A fitted model's guesses (not first-principles results).

Q: What does ML-r²SCAN+rVV10 give for hexagonal La3CaInTe7 [P63, #173]?
A: The formation energy with SOC is -1.6 eV per atom.

Task: estimate the ML-DFT (r2SCAN) result for monoclinic Na2AgPaO4 [P2/m, #10].
Answer: formation energy with SOC -2.4 eV per atom

Q: What does ML-DFT (r2SCAN) give for tetragonal Sc4PtGe3 [P4/mmm, #123]?
A: The formation energy with SOC is -0.9 eV per atom.

Task: estimate the ML-DFT (r2SCAN) result for orthorhombic CuGaZn3 [Cmcm, #63].
Answer: formation energy with SOC 0.0 eV per atom

Task: estimate the ML-DFT (r2SCAN) result for tetragonal BaSc2CuSnN [I4/m, #87].
Answer: formation energy with SOC -1.0 eV per atom

Task: estimate the ML-r²SCAN+rVV10 result for tetragonal KLiAgSbS4 [I-4, #82].
Answer: formation energy with SOC -0.8 eV per atom

Task: estimate the ML-r²SCAN+rVV10 result for Na2BeNiO4F5 [P1].
Answer: formation energy with SOC -2.0 eV per atom

Q: What does ML-DFT (r2SCAN) give for orthorhombic RhPt2Zn4 [Cmmm, #65]?
A: The formation energy with SOC is -0.4 eV per atom.